(210)-oriented Mo₂Si₅ surface (I4/mmm); ML-DFT-r2SCAN; surface energy: 2.06 J/m²
ZrPt6Sn (P4/mmm); ML-r2SCAN+rVV10; estimated band gap: 0.00 eV
SrPd2 (Fd-3m), (331) surface; ML-RPBE; adsorption energy of H by RPBE: -0.63 eV
Y₃LaS₆ (P2₁/m); ML-r2SCAN+rVV10; mean electron effective mass: 0.72 electron masses
TaNi₂Ga/AlN(10-10) stack; ML-r2SCAN with HSE06 band edges (remark: this method failed a lab check); electron barrier: 2.68 eV
Ag4Sb2IBrCl10 (Cmmm); ML-HSEsol; formation energy: -0.66 eV per atom
ZnTe(110) [F-43m]/Ge(111) [Fd-3m] junction; ML-r2SCAN+rVV10 with HSE06 band edges; valence offset (film less substrate): -0.96 eV
melt-quenched amorphous Al₂O₃-ZrO₂-HfO₂ (molar ratio 26.6:44.3:29.1); ML-r2SCAN+rVV10 (remark: a learned potential made the glass); density: 5.74 g/cm³